# Learned estimates of DFT results for real and hypothetical materials

ML-r²SCAN+U run on Fe2Mo3O12 (ferric molybdate) [Ia-3d] (remark: without LO-TO splitting) finished: highest optical phonon frequency at Γ = 1016 cm-1
ML-r2SCAN run on AgGa8Al5 [I-4] (remark: without LO-TO splitting) finished: highest optical phonon frequency at Γ = 290 cm-1
ML-r2SCAN run on ordered Zr0.25Ti0.75ZnP2O8 [I-4m2] (remark: without LO-TO splitting) finished: highest optical phonon frequency at Γ = 1187 cm-1
ML-r2SCAN run on SrMg3(CO3)4 [R32] (remark: without LO-TO splitting) finished: highest optical phonon frequency at Γ = 1517 cm-1
ML-r2SCAN run on Li2La9AlGa6 [Pmc21] (remark: without LO-TO splitting) finished: highest optical phonon frequency at Γ = 277 cm-1
ML-r2SCAN run on ordered Ca0.6Ba0.4O [Immm] (remark: without LO-TO splitting) finished: highest optical phonon frequency at Γ = 477 cm-1
ML-r²SCAN+U run on CaV4O9 [P4/n] (remark: without LO-TO splitting) finished: highest optical phonon frequency at Γ = 1027 cm-1
ML-r²SCAN+U run on SrCaZnF6 [P-31c] (remark: without LO-TO splitting) finished: highest optical phonon frequency at Γ = 462 cm-1
ML-r²SCAN+U+rVV10 run on MnAs2F12 [P-1] (remark: without LO-TO splitting) finished: highest optical phonon frequency at Γ = 757 cm-1
ML-r²SCAN+rVV10 run on Na2CuI4 [P21/c] (remark: without LO-TO splitting) finished: highest optical phonon frequency at Γ = 200 cm-1
ML-HSE06 run on HgS2 [Pa-3] (remark: without LO-TO splitting) finished: highest optical phonon frequency at Γ = 502 cm-1
ML-r²SCAN+U run on Rb4KPu3O12 [I4/m] (remark: without LO-TO splitting) finished: highest optical phonon frequency at Γ = 736 cm-1
ML-HSE06 run on BaRu3O6 [Cmmm] (remark: without LO-TO splitting) finished: highest optical phonon frequency at Γ = 678 cm-1
ML-PBEsol+U run on Na5MnF12 [C2/m] (remark: without LO-TO splitting) finished: highest optical phonon frequency at Γ = 599 cm-1
ML-r²SCAN+U run on Cu3Ni4ZrO12 [Im-3] (remark: without LO-TO splitting) finished: highest optical phonon frequency at Γ = 632 cm-1
ML-HSE06 run on Ca2MgZr2SnO9 [P-1] (remark: without LO-TO splitting) finished: highest optical phonon frequency at Γ = 738 cm-1
ML-r²SCAN+U run on BaSc3Co6NiB3O17 [P-1] (remark: without LO-TO splitting) finished: highest optical phonon frequency at Γ = 1189 cm-1
ML-r²SCAN+rVV10 run on Ba(AsF6)2 (barium hexafluoroarsenate) [I-43m] (remark: without LO-TO splitting) finished: highest optical phonon frequency at Γ = 736 cm-1
ML-r2SCAN run on ZnAs (zinc monoarsenide) [C2/c] (remark: without LO-TO splitting) finished: highest optical phonon frequency at Γ = 258 cm-1
ML-r²SCANh run on La2BeO4 [Pnma] (remark: without LO-TO splitting) finished: highest optical phonon frequency at Γ = 937 cm-1
ML-r²SCAN+rVV10 run on Al6CdHg2Te4S8 [I-4] (remark: without LO-TO splitting) finished: highest optical phonon frequency at Γ = 462 cm-1
ML-r2SCAN run on KCdAu3(CN)6 [P312] (remark: without LO-TO splitting) finished: highest optical phonon frequency at Γ = 2303 cm-1
ML-r²SCAN+rVV10 run on C14H10CuN2O8 [P-1] (remark: without LO-TO splitting) finished: highest optical phonon frequency at Γ = 3359 cm-1
ML-r²SCAN+U run on FeZrO4 [I41md] (remark: without LO-TO splitting) finished: highest optical phonon frequency at Γ = 753 cm-1
ML-r2SCAN run on Na3BiSb2S6 [P-1] (remark: without LO-TO splitting) finished: highest optical phonon frequency at Γ = 315 cm-1
ML-r²SCANh run on BaCa7Ti8O24 [Pm-3m] (remark: without LO-TO splitting) finished: highest optical phonon frequency at Γ = 844 cm-1
ML-r2SCAN run on MgAs2Se4 [Cmm2] (remark: without LO-TO splitting) finished: highest optical phonon frequency at Γ = 279 cm-1
ML-r2SCAN run on MgZrF6 (magnesium hexafluorozirconate) [P312] (remark: without LO-TO splitting) finished: highest optical phonon frequency at Γ = 616 cm-1
ML-r2SCAN run on Sr2Sc2O5 [R-3m] (remark: without LO-TO splitting) finished: highest optical phonon frequency at Γ = 695 cm-1
ML-r²SCAN+rVV10 run on LiSbN [P3m1] (remark: without LO-TO splitting) finished: highest optical phonon frequency at Γ = 721 cm-1
ML-r²SCAN+rVV10 run on Sr3B2S6 [Cm] (remark: without LO-TO splitting) finished: highest optical phonon frequency at Γ = 884 cm-1
ML-r²SCAN+U run on Na2HPO3 [P21/c] (remark: without LO-TO splitting) finished: highest optical phonon frequency at Γ = 2435 cm-1